We used a machine-learned model to estimate what the named method would give for every value below; these are not calculations or measurements. Some random noise has been added.

As for a titanium interstitial defect complexed with a platinum interstitial defect (Tiᵢ–Ptᵢ) in beta-gallia, the E_bind (positive means attraction) for neutral defects with ML-predicted HSE06 comes out at 0.9 eV.
The ML-predicted HSE06 functional places the pairing energy (neutral pair from neutral constituents, positive = bound) for a vacancy of Cu next to Sc on Cu's site in Cu2O (Pn-3m) at 3.2 eV.
The short answer is that the ML-predicted HSE06 binding energy for neutral defects (energy released on pairing) for the palladium-hydrogen pair (Pd_Zn–H_i) in zinc-blende ZnTe is 2.0 eV.
In the case of Si substituting for Te adjacent to Se substituting for Te (Si_Te–Se_Te) in zinc telluride (No. 216), the pairing energy for neutral defects (energy cost of separating the pair) from ML-predicted HSE06 is about 0.0 eV.
If you need the binding energy (positive if they attract) (between neutral defects) for the Fe-N pair (Feᵢ–N_O) in m-HfO₂, ML-predicted HSE06 gives about 4.36 eV.
For interstitial Ag next to interstitial H in ZrSiO4 (I41/amd), the ML-predicted HSE06 E_bind (neutral pair from neutral constituents, positive if bound) is about 0.8 eV.
The ML-predicted HSE06 value of the association energy (positive if bound) for neutral defects for a complex of the vanadium interstitial and a substitutional hydrogen impurity at the oxygen site in cubic Sc₂O₃ is about 1.5 eV.
For a vacancy of O next to Li on Sc's site in cubic Sc2O3 (Ia-3), the ML-predicted HSE06 binding energy (neutral pair from neutral constituents, isolated defects minus complex) is 6.6 eV.
The value we adopt for the ML-predicted HSE06 binding energy E_b (neutral defects, energy cost of separating the pair) of an As–W defect pair (As_{Hf}–W_{Hf}) in HfZrO₄ (HZO) (Pc, No. 7, ordered arrangement of the alloy atoms) is 4.8 eV.
The ML-predicted HSE06 functional places the complex binding energy (> 0 is attractive) for neutral pair from neutral constituents for S-site N paired with Fe at an interstitial site in 2H-WS$_2$ (P6$_3$/mmc) at 1.8 eV.
In the ML-predicted HSE06 description of the V_O–Sb_Si pair in alpha-quartz silicon dioxide (P3₂21, no. 154), the binding energy for neutral defects (positive = bound) is 3.61 eV.
For the Pd(i)–N(i) complex in zircon-type HfO4Si, the ML-predicted HSE06 pairing energy (isolated defects minus complex) for neutral defects is 4.3 eV.
The table lists the ML-predicted HSE06 binding energy (neutral pair from neutral constituents, > 0 is attractive) for a substitutional P impurity at the O site next to a Sc interstitial defect in beta-Ga2O3 (C2/m) as about 1.2 eV.
For the binding energy (positive if they attract) (between neutral defects) of a C-for-O substitution complexed with Zr in an interstitial position in cuprite copper(I) oxide, ML-predicted HSE06 yields 1.9 eV.
Modelling interstitial Li next to interstitial N in Si2N2O (Cmc21) with ML-predicted HSE06, one finds that the binding energy E_b (energy cost of separating the pair) for neutral pair from neutral constituents is about 3.6 eV.
Note that the ML-predicted HSE06 association energy for neutral defects (isolated defects minus complex) for the Cu_i-Y_Zn associate in B4 ZnO is 0.08 eV.
